In place of calculations or measurements, all entries below give a machine-learned model's estimate of what the named method would yield. Some random noise has been added.

With the estimated HSE functional, the binding energy of the complex (positive means attraction) for neutral defects for the Al_Ge–H_Ge center in zinc-blende Si0.5Ge0.5 (an ordered alloy) works out to 0.75 eV.
The estimated HSE data give the binding energy of the complex (neutral defects, isolated defects minus complex) for the barium-tantalum pair (Ba_{Ge}–Ta_{Si}) in zinc-blende Si0.5Ge0.5 (an ordered alloy) as 3.2 eV.
With exchange and correlation described by estimated HSE, the capture energy (drop in energy on adding one neutral interstitial to the neutral cluster) for a monovacancy with two Te substituted in its first shell in silicon-I after capturing Mn at an interstitial site is 2.15 eV.
The estimated HSE sequential binding energy (energy with which the preformed neutral cluster holds one further neutral interstitial) for the complex formed when an interstitial H atom joins a vacancy whose nearest neighbours include four B in diamond-cubic germanium (Fd-3m) is 2.9 eV.
In the estimated HSE description of the Fe–B complex (Feᵢ–B_{Ge}) in zincblende SiGe (F4̄3m, #216, an ordered alloy), the Eb for neutral pair from neutral constituents (positive means attraction) is 1.4 eV.
Applied to the vacancy-dopant cluster Se2AlV in α-germanium, estimated HSE gives the full dissociation energy (cost of separating the cluster into a vacancy and individual dopants, all neutral) as 5.3 eV.
Our estimated HSE estimate of the pairing energy (neutral pair from neutral constituents, positive means attraction) for Mn on Ge's site next to interstitial Mn in zinc-blende SiGe (F-43m, an ordered alloy) is 1.9 eV.
The estimated HSE result for the binding energy (positive if they attract) (between neutral defects) of a substitutional Sn impurity next to Cr in an interstitial position in diamond-cubic germanium (Fd-3m) is about 0.4 eV.
The predicted interstitial detachment energy (cost of moving the added interstitial far from the cluster, all species neutral) for the Mn_i defect held at a vacant site bordered by one In in substitutional positions in diamond cubic Si, using estimated HSE, is about 2.2 eV.
The estimated HSE prediction for the binding energy for neutral defects (positive if bound) of the bismuth-fluorine pair (Bi_{Ge}–F_{i}) in diamond-cubic Ge is 1.48 eV.
Property: binding energy (positive if they attract) (between neutral defects); system: a complex of a ruthenium interstitial and a sulfur interstitial (Ru$_\text{i}$–S$_\text{i}$) in diamond cubic Si; estimated HSE value: about 0.67 eV.
In the estimated HSE description of an interstitial Li atom attached to the SbV complex in diamond-cubic Ge (Fd-3m), the neutral-interstitial binding energy is 1.6 eV.
For the vacancy-dopant cluster binding energy (amount by which the neutral cluster lies below all its isolated neutral parts) of the Mg2PV complex in diamond cubic elemental silicon, estimated HSE yields about 5.6 eV.
Next is an interstitial Ru atom neighboring an interstitial Ta atom in Ge, where estimated HSE puts the binding energy (positive if they attract) (between neutral defects) at about 1.63 eV.
In the case of the ($\mathrm{C_{i}}$–$\mathrm{Ba_{Ge}}$) defect complex in germanium (Ge), the pair binding energy (neutral pair from neutral constituents, energy released on pairing) from estimated HSE is about 1.8 eV.
Estimated HSE binding energy E_b for neutral defects (> 0 is attractive) for the yttrium-hydrogen pair (Y_Ge–H_i) in α-Ge: 1.9 eV.
